# Neural-network predictions (not calculations)

When KNiF3(100) (Pm-3m) with a Cr(100) (Im-3m) overlayer is calculated with ML-r²SCAN+rVV10 with HSE06 band edges (remark: this method failed a lab check), the n-type SBH is 2.1 eV.

When a Se monovacancy in Na7PSe6 in P2_13, #198 (in the growth environment that most promotes this defect) is calculated with ML-r²SCAN with HSE06 band edges (remark: further charges may be stable), the defect formation energy with EF halfway between the VBM and CBM is 1.0 eV.

We ran ML-DFT-r2SCAN on a (11-1)-oriented Ca6Mn2Mo3WO20 surface in C2/m, #12 and found that its ionization potential (IP) is 4.2 eV.

When the (113) surface of ScTi3Ir4 in P4/mmm is calculated with ML-DFT-r2SCAN, the specific surface energy is 2.1 J/m^2.

We ran ML-r²SCAN+rVV10 with HSE06 band edges on monolayer PbI2 on Sb(01-12) (remark: this method failed a lab check) and found that its n-type SBH is 0.0 eV.

We ran ML-GW (G0W0 from r²SCAN) on AgScTe2 in I-42d, #122 and found that its estimated Eg is 2.4 eV.

When Mg15Ti7In3Fe in Immm, #71 is calculated with ML-DFT-r2SCAN, the estimated Eg is 0.0 eV.

We ran ML-DFT-r2SCAN on Ca9Si3Br2Cl4O12 in P-1 and found that its electron band mass is 0.5 mₑ.

When the strontium–cadmium anti-site defect pair in SrCa2CdO4 in Cmmm, #65 (charge: 0) is calculated with ML-DFT-r2SCAN, the formation energy of a close antisite pair is 0.0 eV.

We ran ML-r²SCAN with HSE06 band edges on the CuS/c-BN(001) metal-semiconductor junction (remark: this method failed a lab check) and found that its n-type SBH is 3.6 eV.

We ran ML-PBEsol+SOC on Ir6Sn5B2 in P-62m, #189 and found that its room-temperature resistivity is 25 uOhm cm.

When LaLiOTe in P4/nmm, #129 (T = 300 K) is calculated with ML-DFT-r2SCAN, the isotopically pure κph is 6 W/m-K.